crystal  theory  interface dipole [eV]
cubic PbSe(110)/Pb$_3$Sn$_2$O$_7$(100) (Cmcm)  ML-r²SCAN+rVV10  0.70
cubic SrF$_2$(111)/cubic Si(111), coincidence cell 2  ML-r²SCAN+rVV10  -1.79
Pm-3m KMgH3(110) on I4/mmm Sr4As2O(001), fit 2  ML-r²SCAN+rVV10  0.34
trigonal ZrSe$_2$(0001)/trigonal Si$_3$N$_4$(10-10)  ML-r²SCAN+rVV10  -0.32
R-3c Al2O3(11-23) on Fm-3m ThO2(111)  ML-r²SCAN+rVV10  0.55
hexagonal NiSb(10-11)/tetragonal ZnGeAs$_2$(100)  ML-r²SCAN+rVV10  -0.02
hexagonal TaB$_2$(10-11)/cubic NbRuSb(100)  ML-r²SCAN+rVV10  0.71
cubic CoSi(100)/hexagonal PrBr$_3$(10-10)  ML-r²SCAN+rVV10  0.19
Fm-3m SrF2(111) on R-3c Al2O3(0001)  ML-r²SCAN+rVV10  -0.54
Fm-3m NdSb(100) on Fm-3m GeTe(100)  ML-r²SCAN+rVV10  -0.33
fcc Cu(111)/chalcopyrite CuAlTe$_2$(110)  ML-r²SCAN+rVV10  0.50
anti-bixbyite Mg$_3$P$_2$(110)/tetragonal SnO(001)  ML-r²SCAN+rVV10  0.29
tetragonal GeO$_2$(110)/cubic SiGe(110)  ML-r²SCAN+rVV10  1.13
tetragonal HgCdTe$_2$(112) [zincblende (110)]/cubic ErNiSb(110)  ML-r²SCAN+rVV10  0.61
Pm-3m TbMg(110) on R-3m LiRhO2(10-14)  ML-r²SCAN+rVV10  0.14
scheelite CaWO$_4$(001)/rocksaline MgMoN$_2$(10-12)  ML-r²SCAN+rVV10  -0.55